Estimated by a model fitted to DFT

Cu (001)/Sr-terminated orthorhombic perovskite-structured SrZrO₃ (010) stack
functional: surrogate r2SCAN+rVV10
remark: this method failed a lab check: a work of adhesion's change between two substrates
interfacial cleavage energy: 1.03 J m⁻²

orthorhombic Ni₂Ge (101) on bcc V (111)
functional: surrogate r2SCAN+rVV10
work of separation (WoS): 4.83 J m⁻²

orthorhombic W₂C (101) on orthorhombic BaH₂ (001)
functional: surrogate r2SCAN+rVV10
remark: this method failed a lab check: work of separation
work of separation (WoS): 2.18 J m⁻²

Ce (111)/Si₃N₄ (101̄0) (β-silicon nitride type) stack
functional: surrogate r2SCAN+rVV10
remark: this method failed its lab check
interfacial cleavage energy: 2.5 J m⁻²